# Values estimated by a neural network for known or invented materials (not calculations)

1. La2Co4InGe3 [P-4m2, tetragonal]: ML-r2SCAN reflectance at the dip 42.2 %
2. ScNi3Al2 [P6/mmm, hexagonal]: ML-r2SCAN energy of the lowest-lying plasmon 15.7 eV
3. Al9Zn3InGa2 [I4mm, tetragonal]: ML-r2SCAN longitudinal wave velocity 5.04 km s⁻¹
4. Si15C17 [Pm, monoclinic]: ML-r2SCAN hydrostatic piezoelectric strain coefficient (magnitude) 0.16 pC/N
5. Sr2LaP4 [Fdd2, orthorhombic]: ML-r²SCAN+rVV10 and r²SCAN polaronic hole mass 1.34 m0
6. CaCuAl2 [Cmcm]: ML-r2SCAN (remark: probably metallic, and in good metals electrons carry most of the heat) glass limit of κ_lat 1.04 W m-1 K-1
7. Y2Ta2V2Co2O11 [P-1, triclinic]: ML-r²SCAN shifted to the HSE06 gap predicted absorption onset energy minus bandgap 0.107 eV
8. ordered YTiSi0.75Ge0.25Pt [Cmce, orthorhombic]: ML-r2SCAN E_coh (SOC) 5.69 eV atom⁻¹